Surrogate-model predictions

Compound & Functional & Remark & Interfacial work of separation [J m⁻²] \\
\hline
YTaO4(010)/Ag2BaSnSe4(001) junction & estimated r2SCAN+rVV10 & - & 0.61 \\
V(110)/tetragonal GeO2(110) junction & estimated r2SCAN+rVV10 & this method failed a lab check: work of separation & 3.28 \\
FePt(100)/AuSn4(001) junction & estimated r2SCAN+rVV10 & - & 2.92 \\
Ag2F(01-11)/TiSe2(0001) junction & estimated r2SCAN+rVV10 & - & 0.75 \\
Co2Si-type Ni2Si(210)–Y(0001) interface & estimated r2SCAN+rVV10 & this method has passed no lab check, and failed one on pairs that react & 3.53 \\
CuSe2(010)/Os(10-11) junction & estimated r2SCAN+rVV10 & - & 2.82 \\
YB12(100)/Nb2GaC(0001) junction & estimated r2SCAN+rVV10 & - & 5.04 \\
Ba2BiSbO6(01-12)/ZnIn2Te4(100) junction & estimated r2SCAN+rVV10 & - & 0.45 \\
Ni3C(01-12)/NdRhO3(001) junction & estimated r2SCAN+rVV10 & this method failed a lab check: work of separation & 2.74 \\
YB2(10-10)/Y4C5(110) junction & estimated r2SCAN+rVV10 & - & 3.58 \\
Im-3m W(110) on P63/mmc LiNbO2(0001) & estimated r2SCAN+rVV10 & this method failed a lab check: work of separation & 0.88 \\
CoSn2(101)/Cr(100) junction & estimated r2SCAN+rVV10 & - & 2.5 \\